Predictions of a model fitted to DFT for real and hypothetical materials.

Crystal	Symmetry	System	Method	Remark	Result
La-Sn-Bi compound La5Sn2Bi	Cm	-	ML-r2SCAN meta-GGA	-	minimum reflectance of the dip 42.5 %
SnSr2GeTe5	Cmc21	-	ML-r²SCAN+rVV10	-	elastic modulus c13 24 GPa
Ba-Cd-Sn compound Ba2Cd6Sn3	P-62m	-	ML-r2SCAN meta-GGA	-	density 6.71 g cm⁻³
amorphous Ni45Ta29Si26 oxide	-	-	ML-r²SCAN with HSE06's shift	a learned potential made the glass; this method failed a lab check	index of refraction (n) for 633 nm light 1.875
U2Na2SiO8F2	I41/amd	-	ML-r²SCAN + spin-orbit coupling	-	spin splitting of the conduction band 0.0 meV
Rh-In compound RhIn2	P4/mmm	-	ML-r2SCAN meta-GGA	-	sound velocity vT (shear mode) 2.31 km/s
Ca3Ta5O15 (calcium tantalum oxide)	C2	-	ML-r2SCAN meta-GGA	-	Poisson's ratio ν 0.301
InAl2Sb3 (indium aluminum antimonide)	Cc	tin substitutional on indium	ML-HSE06 hybrid DFT	further charges may be stable	trap depth Ec − Et (0/-) 0.19 eV
Y2Ca3GeS4	C2/m	-	ML-r2SCAN meta-GGA	-	resistivity–mean free path product along the best axis 177 ×10⁻¹⁶ Ω m²
LiMg4As3O12	I-42d	-	ML-r²SCAN shifted to the HSE06 gap	-	limiting efficiency of a 0.5-micrometre-thick solar cell based on the direct absorption spectrum 0.0 %
film of VH2 on Ga2AsP(110)	-	-	ML-r²SCAN with HSE06 band edges	this method failed a lab check	barrier height ΦBp 0.89 eV
Ti2Pr2O5S2	I4/mcm	sulfur on the oxygen site, growth conditions giving the lowest defect formation energy	ML-r²SCAN with HSE06 band edges	further charges may be stable	ΔEf(q = +2) with the Fermi energy at the VBM 1.53 eV